Approximate values from a learned model for possibly hypothetical materials (not first-principles results):

Calculations on amorphous Hf74Ge17Si9 oxide with ML-r²SCAN (remark: a learned potential made the glass) yield a dielectric constant κ (static) of 15.0. Calculations on amorphous Co78Sr19Al3 oxide with ML-r²SCAN (remark: a learned potential made the glass) yield a dielectric constant κ (static) of 13.0. Calculations on non-crystalline 84SnO2·16GeO2 with ML-r²SCAN (remark: a learned potential made the glass) yield a dielectric constant κ (static) of 14.0. With ML-r²SCAN, we obtain for non-crystalline ZrO0.979N0.68 (remark: a learned potential made the glass) a dielectric constant κ (static) of 29.0. With ML-r²SCAN, we obtain for non-crystalline Si40Te39S21 (remark: a learned potential made the glass) a dielectric constant κ (static) of 8.6. With ML-r²SCAN, we obtain for non-crystalline 67.5SiO2·27.8Y2O3·4.6B2O3 (remark: a learned potential made the glass) a dielectric constant κ (static) of 9.5. Calculations on non-crystalline Ge51As13Sb12Se24 with ML-r²SCAN (remark: a learned potential made the glass) yield a dielectric constant κ (static) of 23.9. With ML-r²SCAN, we obtain for non-crystalline Ge20Te10Se70 (remark: a learned potential made the glass) a dielectric constant κ (static) of 9.5. Calculations on non-crystalline 50.9La2O3·34.3Al2O3·14.8SiO2 with ML-r²SCAN (remark: a learned potential made the glass) yield a dielectric constant κ (static) of 17.5. With ML-r²SCAN, we obtain for non-crystalline Ge4P15Te6S75 (remark: a learned potential made the glass) a dielectric constant κ (static) of 7.02. Calculations on non-crystalline Ge20Te37Se43 with ML-r²SCAN (remark: a learned potential made the glass) yield a dielectric constant κ (static) of 14.5. Calculations on non-crystalline 61.8SiO2·31.6La2O3·6.6TiO2 with ML-r²SCAN (remark: a learned potential made the glass) yield a dielectric constant κ (static) of 14.4. Calculations on non-crystalline 43.9Nb2O5·43.2SiO2·12.9TiO2 with ML-r²SCAN (remark: a learned potential made the glass) yield a dielectric constant κ (static) of 14.4. Calculations on amorphous Ta39Si30Ga20Ge11 oxide with ML-r²SCAN (remark: a learned potential made the glass) yield a dielectric constant κ (static) of 9.1. With ML-r²SCAN, we obtain for non-crystalline In5Te9Se66S20 (remark: a learned potential made the glass) a dielectric constant κ (static) of 10.8. Calculations on non-crystalline 46Al2O3·54TeO2 with ML-r²SCAN (remark: a learned potential made the glass) yield a dielectric constant κ (static) of 11.6. Calculations on non-crystalline 25.4Nb2O5·20.6Sc2O3·41.3ZrO2·12.7Y2O3 with ML-r²SCAN (remark: a learned potential made the glass) yield a dielectric constant κ (static) of 22.9. With ML-r²SCAN, we obtain for amorphous Ga13Sb17Sn11In59 (remark: a learned potential made the glass) a dielectric constant κ (static) of 28.4. Calculations on amorphous Sn28As26W36Se10 with ML-r²SCAN (remark: a learned potential made the glass) yield a dielectric constant κ (static) of 22.0. Calculations on amorphous Hf88Ba12 oxide with ML-r²SCAN (remark: a learned potential made the glass) yield a dielectric constant κ (static) of 17.8. With ML-r²SCAN, we obtain for non-crystalline 51.6SnO2·35.8ZnO·5.3In2O3·7.4ZrO2 (remark: a learned potential made the glass) a dielectric constant κ (static) of 15.4. Calculations on non-crystalline Sc0.74Al0.21Mg0.05O0.07N0.936 with ML-r²SCAN (remark: a learned potential made the glass) yield a dielectric constant κ (static) of 21.0. Calculations on non-crystalline Si59Sb24Te17 with ML-r²SCAN (remark: a learned potential made the glass) yield a dielectric constant κ (static) of 18.3. With ML-r²SCAN, we obtain for amorphous Ge17Se62S21 (remark: a learned potential made the glass) a dielectric constant κ (static) of 6.90. Calculations on non-crystalline 48HfO2·30TiO2·22ZrO2 with ML-r²SCAN (remark: a learned potential made the glass) yield a dielectric constant κ (static) of 22.7. Calculations on non-crystalline Ge10Sb22Te26S42 with ML-r²SCAN (remark: a learned potential made the glass) yield a dielectric constant κ (static) of 20.5. With ML-r²SCAN, we obtain for non-crystalline Fe42B58 (2.516 g/cc) (remark: a learned potential made the glass) a dielectric constant κ (static) of 15.7. Calculations on amorphous Si32.2Al6Hf2O24.5N35.3 with ML-r²SCAN (remark: a learned potential made the glass) yield a dielectric constant κ (static) of 7.9. With ML-r²SCAN, we obtain for non-crystalline Si32As31Se37 (remark: a learned potential made the glass) a dielectric constant κ (static) of 8.3. With ML-r²SCAN, we obtain for non-crystalline 82B2O3·18Y2O3 (remark: a learned potential made the glass) a dielectric constant κ (static) of 6.45. With ML-r²SCAN, we obtain for non-crystalline In24Ge30Se46 (remark: a learned potential made the glass) a dielectric constant κ (static) of 24.4. Calculations on amorphous Mg75Ni25 oxide with ML-r²SCAN (remark: a learned potential made the glass) yield a dielectric constant κ (static) of 10.7.